# ML estimates for possibly hypothetical materials

amorphous B41Si59 at 2.279 g/cm³ by ML-r2SCAN+rVV10 (remark: a learned potential made the glass) => modulus of elasticity in tension 140 GPa
a-Ge0.24Sb0.36Te0.4 by ML-r2SCAN+rVV10 (remark: a learned potential made the glass) => modulus of elasticity in tension 27.3 GPa
amorphous Fe51B21Co28 by ML-r2SCAN (remark: a learned potential made the glass; the modulus is about 15% above a fully relaxed glass's) => modulus of elasticity in tension 181 GPa
amorphous Sn86Hf14 oxide by ML-r2SCAN+rVV10 (remark: a learned potential made the glass) => modulus of elasticity in tension 131 GPa
a-Ge0.46As0.06Te0.48 by ML-r2SCAN+rVV10 (remark: a learned potential made the glass) => modulus of elasticity in tension 29.3 GPa
amorphous As73In17Zn10 oxide by ML-r2SCAN+rVV10 (remark: a learned potential made the glass) => modulus of elasticity in tension 55 GPa
a-Sn0.44Ga0.4Zn0.16O1.64 by ML-r2SCAN+rVV10 (remark: a learned potential made the glass) => modulus of elasticity in tension 124 GPa
amorphous B53H31Y16 at 2.428 g/cm³ by ML-r2SCAN+rVV10 (remark: a learned potential made the glass) => modulus of elasticity in tension 224 GPa
a-Ba0.41In0.32Ga0.27O1.295 by ML-r2SCAN+rVV10 (remark: a learned potential made the glass) => modulus of elasticity in tension 59 GPa
(WO₃)₀.₄₆₆(ZrO₂)₀.₃₉₈(Nb₂O₅)₀.₀₇₄(Al₂O₃)₀.₀₆₂ glass by ML-r2SCAN+rVV10 (remark: a learned potential made the glass) => modulus of elasticity in tension 63 GPa
amorphous Sn29Hf22Te49 by ML-r2SCAN+rVV10 (remark: a learned potential made the glass) => modulus of elasticity in tension 34.6 GPa
amorphous In64Si22W14 oxide by ML-r2SCAN+rVV10 (remark: a learned potential made the glass) => modulus of elasticity in tension 85 GPa
a-Si0.08N0.22O0.7 (mass density 1.590 g cm⁻³) by ML-r2SCAN+rVV10 (remark: a learned potential made the glass) => modulus of elasticity in tension 32.8 GPa
(Ta₂O₅)₀.₅₉₁(Lu₂O₃)₀.₂₂₇(TiO₂)₀.₁₈₂ glass by ML-r2SCAN+rVV10 (remark: a learned potential made the glass) => modulus of elasticity in tension 98 GPa
a-Y0.7Ta0.3O1.8 by ML-r2SCAN+rVV10 (remark: a learned potential made the glass) => modulus of elasticity in tension 112 GPa
a-Si0.64Al0.27Ca0.09O1.775 by ML-r2SCAN+rVV10 (remark: a learned potential made the glass) => modulus of elasticity in tension 75 GPa
a-Si0.55Zr0.45O2 by ML-r2SCAN+rVV10 (remark: a learned potential made the glass) => modulus of elasticity in tension 83 GPa
a-La0.96P0.04O1.54 by ML-r2SCAN+rVV10 (remark: a learned potential made the glass) => modulus of elasticity in tension 76 GPa
amorphous Ag16Ta84 by ML-r2SCAN+rVV10 (remark: a learned potential made the glass) => modulus of elasticity in tension 124 GPa
amorphous Co71Hf9B20 by ML-r2SCAN (remark: a learned potential made the glass; the modulus is about 15% above a fully relaxed glass's) => modulus of elasticity in tension 175 GPa
a-B0.81Na0.13Al0.06O1.37 by ML-r2SCAN+rVV10 (remark: a learned potential made the glass) => modulus of elasticity in tension 38.2 GPa
a-Ba0.46Sb0.54 by ML-r2SCAN+rVV10 (remark: a learned potential made the glass) => modulus of elasticity in tension 28.7 GPa
a-Si0.63P0.19Li0.18O1.825 by ML-r2SCAN+rVV10 (remark: a learned potential made the glass) => modulus of elasticity in tension 60 GPa
amorphous Si60B40 oxynitride with 33% N by ML-r2SCAN+rVV10 (remark: a learned potential made the glass) => modulus of elasticity in tension 88 GPa
amorphous B56Bi44 oxynitride with 85% N by ML-r2SCAN+rVV10 (remark: a learned potential made the glass) => modulus of elasticity in tension 58 GPa
a-ZrLaAlOxNy (Zr:La:Al = 63:28:9, O:N = 59:41) by ML-r2SCAN+rVV10 (remark: a learned potential made the glass) => modulus of elasticity in tension 117 GPa
Ni0.8Ta0.16P0.04 amorphous alloy by ML-r2SCAN (remark: a learned potential made the glass; the modulus is about 15% above a fully relaxed glass's) => modulus of elasticity in tension 137 GPa
a-Ta0.93Nb0.07O2.5 by ML-r2SCAN+rVV10 (remark: a learned potential made the glass) => modulus of elasticity in tension 91 GPa
amorphous In27As29Se44 by ML-r2SCAN+rVV10 (remark: a learned potential made the glass) => modulus of elasticity in tension 30.8 GPa
a-La0.8Zr0.2O1.6 by ML-r2SCAN+rVV10 (remark: a learned potential made the glass) => modulus of elasticity in tension 86 GPa
a-Ta0.49Bi0.29Ti0.22O2.1 by ML-r2SCAN+rVV10 (remark: a learned potential made the glass) => modulus of elasticity in tension 81 GPa
a-LaBOxNy (La:B = 98:2, O:N = 80:20) by ML-r2SCAN+rVV10 (remark: a learned potential made the glass) => modulus of elasticity in tension 70 GPa